Surrogate-model predictions

When a Ca(111)/TiIr3(100) stack is calculated with surrogate r²SCAN+rVV10, the work of separation is 3.08 J/m².

When an Au(100)/ZrGe2(010) stack is calculated with surrogate r²SCAN+rVV10, the work of separation is 2.73 J/m².

We ran surrogate r²SCAN+rVV10 on a B13C2(01-15)/VB(010) stack and found that its work of separation is 4.8 J/m².

When Fm-3m Au(111) on P63/mmc Hf(10-10) is calculated with surrogate r²SCAN+rVV10, the work of separation is 3.99 J/m².

We ran surrogate r²SCAN+rVV10 on a V3Sb(100)/K2SnCl6(100) stack (remark: this method failed a lab check: work of separation) and found that its work of separation is 1.19 J/m².

We ran surrogate r²SCAN+rVV10 on Cmcm Nb2B3(010) on Fd-3m Bi2Ru2O7(100) and found that its work of separation is 3.62 J/m².

When a Mo2N(101)/Ca(111) stack is calculated with surrogate r²SCAN+rVV10, the work of separation is 2.45 J/m².

When a Sn(100) coating on litharge-type PbO(001) is calculated with surrogate r²SCAN+rVV10 (remark: this method failed a lab check: a work of adhesion's change between two substrates), the work of separation is 0.39 J/m².